Surrogate-model predictions

compound	symmetry	case	functional	remark	result
sapphire (Al2O3)	-	complex of fluorine on the oxygen site and an extra, interstitial cobalt atom	ML-HSE06	shallow levels aren't counted	transition level above valence band (0/-1) 7.41 eV
hexagonal GaN	-	substitutional P on the Ga site directly beside Ge on the Ga sublattice	estimated HSE06	-	energy lowering upon pairing, Ge_Ga(+1) + P_Ga(0) → Ge_Ga–P_Ga(+1) 0.27 eV
monoclinic HfO2	P21/c	1NN complex of Be substituting for Hf with Lu occupying one Hf site	ML-estimated HSE06	-	binding energy (positive if they attract) (between neutral defects) 1.33 eV
wurtzite AlN	-	N_i defect and a single Fe atom replacing Al on neighbouring sites	ML-HSE06	shallow levels aren't counted	energy of the +1/0 transition above the valence band top 1.72 eV